Surrogate-model predictions

ML-estimated r²SCAN+rVV10 gives the tetragonal MoSi2(001)/trigonal Ni2In3(0001) interface a work of interfacial separation of 1.91 J/m2.
ML-estimated r²SCAN+rVV10 predicts that the fluorite-type NiSi2(110)/cubic YIr2(111) interface has a work of interfacial separation of 3.44 J/m2.
ML-estimated r²SCAN+rVV10 predicts that Pmmn Cu3Al(001) on Pm-3m RuAl(100) has a work of interfacial separation of 4.42 J/m2.
ML-estimated r²SCAN+rVV10 gives the α-Pt2Si(101)/orthorhombic KO(111) interface (remark: this method failed a lab check: work of separation) a work of interfacial separation of 0.66 J/m2.
ML-estimated r²SCAN+rVV10 predicts that the GaSe(0001) [P63/mmc]/monoclinic Gd3BiO3(001) interface has a work of interfacial separation of 0.61 J/m2.
ML-estimated r²SCAN+rVV10 predicts that the hexagonal NbB2(10-11)/tetragonal Rb2CaH4(001) interface (remark: this method failed a lab check: work of separation) has a work of interfacial separation of 0.73 J/m2.
ML-estimated r²SCAN+rVV10 gives the tetragonal TaTe4(100)/FeB-type ZrGe(001) interface a work of interfacial separation of 0.89 J/m2.
ML-estimated r²SCAN+rVV10 predicts that antifluorite-structured Li2O(111) covered by Ir(111) (remark: this method failed a lab check: a work of adhesion's change between two substrates) has a work of separation (WoS) of 0.83 J/m2.
ML-estimated r²SCAN+rVV10 predicts that the rhombohedral Ni3C(10-14)/tetragonal K2PdCl4(001) interface (remark: this method failed a lab check: work of separation) has a work of interfacial separation of 1.27 J/m2.
ML-estimated r²SCAN+rVV10 gives the hexagonal WS2(0001)/rhombohedral SnSb2Te4(0001) interface a work of interfacial separation of 0.24 J/m2.
ML-estimated r²SCAN+rVV10 gives the cubic ScSb(100)/cubic C(100) interface (remark: this method failed a lab check: work of separation) a work of interfacial separation of 2.85 J/m2.
ML-estimated r²SCAN+rVV10 gives the orthorhombic BaAg2(011)/rhombohedral La4Ti3O12(0001) interface (remark: this method failed a lab check: work of separation) a work of interfacial separation of 1.02 J/m2.
ML-estimated r²SCAN+rVV10 predicts that Cmce Ga(001) on Fd-3m MgCu2(111) has a work of interfacial separation of 2.65 J/m2.
ML-estimated r²SCAN+rVV10 predicts that the fcc Al(110)/orthorhombic PdSe2(001) interface (remark: this method failed a lab check: work of separation) has a work of interfacial separation of 0.94 J/m2.
ML-estimated r²SCAN+rVV10 gives the rhombohedral CaPtF6(11-20)/cubic SrS(100) interface a work of interfacial separation of 0.91 J/m2.
ML-estimated r²SCAN+rVV10 predicts that the hexagonal Tb(0001)/hexagonal AlN(0001)A interface (remark: this method failed a lab check: work of separation) has a work of interfacial separation of 3.87 J/m2.
ML-estimated r²SCAN+rVV10 gives P63/mmc TiSe(10-10) on P6/mmm YbSi2(11-21) a work of interfacial separation of 1.22 J/m2.
ML-estimated r²SCAN+rVV10 gives the tetragonal Zr5Te4(110)/orthorhombic ZrPtGe(100) interface a work of interfacial separation of 2.24 J/m2.
ML-estimated r²SCAN+rVV10 predicts that the bcc Na(111)/L12 CuAu3(111) interface has a work of interfacial separation of 1.55 J/m2.
ML-estimated r²SCAN+rVV10 gives the perovskite KMgH3(100)/tetragonal BaO2(001) interface a work of interfacial separation of 0.35 J/m2.
ML-estimated r²SCAN+rVV10 gives the orthorhombic YSi(111)/fcc Ag(110) interface a work of interfacial separation of 1.88 J/m2.
ML-estimated r²SCAN+rVV10 gives the cubic HfRu(111)/cubic Pd13Te3(111) interface a work of interfacial separation of 4.91 J/m2.
ML-estimated r²SCAN+rVV10 predicts that the hexagonal NdGa2(10-12)/cubic SrHg(100) interface has a work of interfacial separation of 1.75 J/m2.
ML-estimated r²SCAN+rVV10 gives P63/mcm Nb5N6(10-12) on P4/mbm Hf3Si2(110) a work of interfacial separation of 3.88 J/m2.